Estimates, from a fitted model

ML-estimated index of refraction
AsH2NaO4, 1.54
Ga3Bi5S12 (Ia-3d), 3.13
Ho2H12Co3O12 (Ia-3d), 1.76
AsS0.8Se0.2I, 2.95
K0.99Rb0.01ScS2O8, 1.59
TbTiSbO6, 2.08
Ca3Bi2H12O12, 1.80
Ce2AlFeO6, 2.26
Eu4V2GeO12, 2.25
Cu6PdO8 (Fm-3m), 2.75
KYV2Mo3O16, 1.98
HoAs4HO12 (P21/c), 1.74
Mo2PbS2O11, 2.02
Nb0.6Ta0.4BO4, 2.25
CsLi3H8N4, 1.62
RbHTeO4, 1.66
Co(CN)2 (Pn-3m), 1.77
CaAg3BH2F, 2.21
GaV3O9, 2.04
Cs0.1Tl0.9InTe2, 3.56
DyOF, 1.80
Ag3As0.96Sb0.04S3, 2.81
Sm2W3O12, 1.96